Machine-learning estimates, not calculations

surrogate r2SCAN+rVV10 gives SrGeTeO₆(112̄0) on a tetragonal GeO₂(100) substrate a work of separation of 0.87 J/m².

surrogate r2SCAN+rVV10 predicts that CoCr₂O₄(100) on a Ba₂CaWO₆(001) substrate has a work of separation of 2.18 J/m².

surrogate r2SCAN+rVV10 gives C2/m NbTe2(10-1) on Fd-3m C(110) (remark: this method failed a lab check: work of separation) a work of separation of 1.68 J/m².

surrogate r2SCAN+rVV10 gives Im-3m Ta(100) on P63/mmc GaSe(0001) (remark: this method failed a lab check: work of separation) a work of separation of 2.05 J/m².

surrogate r2SCAN+rVV10 predicts that Hf₃Al₃C₅(0001) on an Al(100) substrate has a work of separation of 2.33 J/m².

surrogate r2SCAN+rVV10 predicts that bcc W(110) on a DyH₂(111) substrate has a work of separation of 2.85 J/m².

surrogate r2SCAN+rVV10 gives LuPd(110) on a CuS₂(110) substrate a work of separation of 3.75 J/m².

surrogate r2SCAN+rVV10 predicts that I4/mmm Sr2TiO4(001) on Pm-3m KZnF3(100) has a work of separation of 2.13 J/m².

surrogate r2SCAN+rVV10 gives Co₂FeAl(110) on an AlAs(110) substrate (remark: this method failed a lab check: work of separation) a work of separation of 2.26 J/m².

surrogate r2SCAN+rVV10 predicts that MoN(101̄0) on a ZnCr₂O₄(100) substrate (remark: this method failed a lab check: work of separation) has a work of separation of 3.03 J/m².

surrogate r2SCAN+rVV10 predicts that PrSF(001) on a Cu₂ZnGeSe₄(001) substrate has a work of separation of 0.85 J/m².

surrogate r2SCAN+rVV10 predicts that Pm-3m CoAl(110) on R-3m CsICl2(01-12) (remark: this method failed a lab check: work of separation) has a work of separation of 1.56 J/m².